A fitted model's guesses (not first-principles results)

trigonal hafnium disulfide (0001) covered by cubic rubidium telluride (110)
functional: ML-r2SCAN+rVV10 with HSE06 band edges
hole barrier from Rb2Te into HfS2: 1.29 eV